Estimates, from a fitted model

# ML-estimated energy gap [electron volts]; ML-estimated atomic volume [Å^3]; ML-estimated bulk modulus [GPa]; ML-estimated enthalpy of formation from the elements [eV per atom]
GaP1.2As1.8N3Cl9 (space group Pmn21) 3.7 25.7 11.2 -0.70
orthorhombic Ba₃Sn₀.₄Bi₂.₆S₈ (space group Pnma) 1.3 27.9 39.0 -1.24
Ba₄Ga₄Sn₀.₆Ge₀.₄Se₁₂ 2.2 29.0 33.7 -1.37
Zn₀.₉₂Cu₀.₀₈O 3.0 11.81 140 -1.72
F₅Hg₂I₄K₅ 3.2 27.0 21.9 -1.92
AgK₂NbSe₄ 2.2 30.4 17.9 -0.98
InO₃Sc 4.1 12.48 181 -2.92
O₇ReTi₂Zn 1.7 10.79 187 -2.52
Cs₀.₃₈K₁.₆₂CuS₂O₆ 2.9 16.06 28.1 -1.68
Ag₃ScSe₃ 0.9 21.8 58 -0.74
HgSbSe₃Tl 1.4 28.1 23.8 -0.30
Pr(AlS2)3 2.9 21.0 56 -1.64
Sr2LiBeCu4As5 1.0 17.93 64 -0.56
tetragonal BiOBr₀.₂₆I₀.₇₄ (space group P4/nmm) 1.8 23.5 39.4 -1.05
KMnPS₄ 2.9 24.6 22.7 -0.92
Al6S5 2.1 19.71 53 -1.01
AgMg₁.₈₈Zn₀.₁₂GaS₄ 3.2 21.8 64 -1.14
Nb₃O₆Sb₂ 0.60 14.75 119 -2.17
BeS₄Y₂ 3.1 21.8 72 -2.03
HgMgN₄S₄Sn₄ 1.6 17.25 100 -0.34
CsZnBiTe3 0.8 37.0 17.1 -0.60
monoclinic Sn₀.₀₆Bi₁.₉₄O₃ (space group P2₁/c) 3.0 16.43 61 -1.25
In2.8Ni0.2Pb2Se2 0.46 27.3 39.9 -0.37
InO₆RbS₂ 4.8 15.98 27.2 -1.69
Na₀.₅Li₀.₅F 11.7 10.38 54 -3.10
tetragonal Cs₀.₉Li₀.₁AuBr₃ (space group I4/mmm) 1.5 34.1 16.7 -0.97
CsCoO₁.₆N₀.₄ 2.0 20.5 37.6 -1.20
K₁.₆Rb₀.₄O 2.8 22.0 32.1 -1.28
BaCoO₆Ti₂ 2.2 12.03 125 -2.96
CsNaS₂Zn 3.7 25.8 28.8 -1.30
Cu₂O₄SiZn 2.5 11.42 112 -1.79
Br₄Hg₂SbSc 1.8 31.3 20.6 -1.03